Rough figures, taken from calculations and perturbed at random

compound & symmetry & case & functional & remark & result \\
\hline
monoclinic HfO$_{2}$ & - & S–Nb defect pair ($\mathrm{S_{O}}$–$\mathrm{Nb_{Hf}}$) & approximate DFT-HSE06 & a level of Nb_Hf–S_O may be missing & binding energy E$_{b}$ (isolated defects minus complex) for ($\mathrm{Nb_{Hf}}$-$\mathrm{S_{O}}$) (q = -1) from $\mathrm{Nb_{Hf}}$ (q = -1) + $\mathrm{S_{O}}$ (q = 0) 1.08 eV \\
alpha-Al$_{2}$O$_{3}$ & R-3c, rhombohedral & vacancy–C defect pair ($\mathrm{V_{O}}$–$\mathrm{C_{Al}}$) & approximate DFT-HSE06 & C_Al–v_O(+3) may not be converged; C_Al–v_O can rearrange into a lower defect & binding energy E$_{b}$ (isolated defects minus complex) for ($\mathrm{C_{Al}}$-$\mathrm{V_{O}}$) (q = +3) from $\mathrm{C_{Al}}$ (q = +1) + $\mathrm{V_{O}}$ (q = +2) 0.35 eV \\
Si & - & Cr–Ge defect pair ($\mathrm{Cr_{i}}$–$\mathrm{Ge_{Si}}$) & approximate DFT-HSE06 & - & binding energy E$_{b}$ (isolated defects minus complex) for neutral pair from neutral constituents -0.42 eV \\
GaN & - & Fe–C defect pair ($\mathrm{Fe_{Ga}}$–$\mathrm{C_{Ga}}$) & approximate DFT-HSE06 & - & binding energy E$_{b}$ (isolated defects minus complex) for ($\mathrm{C_{Ga}}$-$\mathrm{Fe_{Ga}}$) (q = +1) from $\mathrm{C_{Ga}}$ (q = +1) + $\mathrm{Fe_{Ga}}$ (q = 0) -0.03 eV \\